Estimated by a model fitted to DFT

O on C's site next to Y on C's site in diamond was studied in ML-predicted HSE06 (remark: shallow levels aren't counted), where its 0/-1 thermodynamic level (from VBM) equals 3 eV. Fe substituting for Zr next to the Sc-on-Hf substitution in Hf0.5Zr0.5O2 in hafnia's polar orthorhombic form, with Hf and Zr in alternate (001) planes was studied in surrogate HSE06 (remark: shallow levels aren't counted), where its distance of the +2/+1 level below the conduction band equals 5.19 eV. Within ML-HSE06, Ag(i)^0 in ZrO2 (space group P21/c) (monoclinic) is found to have a migration barrier of 1.92 eV. Within ML-estimated HSE06, the Ti_Zn-H_i pair in wurtzite ZnO is found to have a binding energy when E_F lies at the valence band's top of -0.92 eV. Within ML-predicted HSE06, the nearest-neighbour configuration of the Ba-on-B substitution and a single F interstitial in bulk hexagonal BN is found to have a neutral binding energy of 3.72 eV. Within ML-HSE06, the Mg_Ge-Si_Ge pair in quartz-type GeO2 is found to have a binding energy (positive if they attract) (between neutral defects) of 0.46 eV. Within estimated r2SCAN, the Sn_Ni-V_Ni pair in NiSi2 (fluorite-type) is found to have a rate-limiting migration barrier of 3.49 eV. The Nb_Hf-Cu_i pair in monoclinic HfO2 was studied in ML-HSE06, where its binding energy (positive if they attract) (between neutral defects) equals 1.23 eV.